# Output of a DFT surrogate for real and hypothetical materials (not calculations)

crystal  symmetry  system  theory  remark  result
Nb₂₈Sb₁₆Te₅₆ glass  -  -  ML-r2SCAN+rVV10  a learned potential made the glass  Young's modulus 34.6 GPa
HfZrO₄  Cmmm, No. 65  -  ML-PBE0  -  static dielectric constant 30.3
73.4HfO₂–14.6La₂O₃–12Al₂O₃ glass (mol%)  -  -  ML-r2SCAN+rVV10  a learned potential made the glass  Young's modulus 125 GPa
Fr2Cs4Bi3H3  P1  -  ML-r2SCAN+rVV10  -  shear modulus 4.06 GPa
Fm-3m Mg2Ge(111) on Pnma LaAsTe(001)  -  -  ML-r2SCAN+rVV10  this method failed a lab check  work of separation 0.86 J/m²
Mn₂Pd₂PtCu₂  C2/m, No. 12  -  ML-DFT-r2SCAN  -  plasma frequency 3.58 eV
BaFe₂Si₂(103)  I4/mmm, No. 139  -  ML-DFT-r2SCAN  -  adsorption energy of H by r2SCAN -0.41 eV
Ti5Ga3O  P63/mcm  (0001) surface  ML-DFT-r2SCAN  -  surface energy 1.94 J/m2
K3W2N5  I41  W and K on each other's sites, charge: 0  ML-DFT-r2SCAN  -  energy to exchange two nearby atoms 6.17 eV
interface between ReTi and a-ZrO₂  -  -  ML-DFT-r2SCAN  a learned potential made the glass; this method failed a lab check  effective work function 3.85 eV
Ba₂NdTa₃V₂O₁₆  I4̄2d, No. 122  300 K  ML-DFT-r2SCAN  -  isotopically pure lattice thermal conductivity 1.75 W/(m K)
CaLu₅Sc₅SiO₁₈  Cm, No. 8  -  ML-r2SCAN+U  -  estimated band gap 4.20 eV
cubic Ir (111) on tetragonal ZnAl₂Se₄ (100)  -  -  ML-r2SCAN+rVV10 with HSE06 band edges  this method failed a lab check  electron barrier 2.04 eV
SrTe  Fm3̄m, No. 225  O atom occupying a Te lattice site  ML-DFT-HSE06  further charges may be stable  transition level above valence band (0/-1) 2.63 eV
BaZr₂Ti₄O₁₃  C2/m, No. 12  -  ML-DFT-r2SCAN  -  hole mass 4.2 m_e
Im-3m Fe(110) on P63/mmc Ru(10-10)  -  -  ML-r2SCAN+rVV10  this method failed a lab check  work of separation 5.49 J/m²
Sc₂Al₃GaN₆(101)  P4/ncc, No. 130  -  ML-DFT-r2SCAN  -  ionization energy 4.69 eV
Sr₃LaCu₂Ti₂O₁₀(100)  P2₁, No. 4  -  ML-DFT-r2SCAN  -  work function 4.29 eV
Ca₂CdO₃(221)  C2/c, No. 15  -  ML-DFT-r2SCAN  -  ionization energy 4.38 eV
InSb/Cd0.625Mg0.375Se on In0.045Ga0.955As(001)  -  -  ML-HSE06+SOC  this method failed a lab check  electron barrier from the first layer into the second 0.14 eV
CuCd3AlTe5  C2221  -  ML-r2SCAN+rVV10  -  bulk modulus 47.1 GPa
1L-SnS/Cr (110)  -  -  ML-r2SCAN+rVV10  -  unrelaxed work of separation 4.24 J/m²
CsCd₂AlTe₄  P3₁21, No. 152  -  ML-DFT-r2SCAN  -  formation energy -0.74 eV/atom
RhSi64  Pmmm  -  ML-DFT-r2SCAN  -  plasma frequency 1.32 eV
YPt2 on 4H-SiC(0001)  -  -  ML-r2SCAN with HSE06 band edges  this method failed a lab check  electron barrier 1.65 eV
Ag₆MgS₄  P4₂/nmc, No. 137  -  ML-DFT-HSE06  -  estimated band gap 1.50 eV
amorphous As20Ge16Te54Se10  -  -  ML-DFT-HSE06  a learned potential made the glass  estimated gap without tail states 1.43 eV
Sr2NbAsO6  C2/c  -  ML-r2SCAN+U  -  hole mass 1.96 m_e
interface between OsRe and a-ZrO₂  -  -  ML-DFT-r2SCAN  a learned potential made the glass  unrelaxed work of separation 2.60 J/m²
CaLaSi₄  I4̄m2, No. 119  -  ML-r2SCAN, quasi-harmonic to first order  -  mean linear thermal expansion at 300 K by r2SCAN 13.3 10⁻⁶/K
38.6Bi₂O₃–36.8Ta₂O₅–24.6TiO₂ glass (mol%)  -  -  ML-DFT-r2SCAN  a learned potential made the glass  static dielectric constant 25.8
CsRbNaAs  P3̄m1, No. 164  -  ML-r2SCAN and r2SCAN+rVV10  -  static dielectric constant 12.6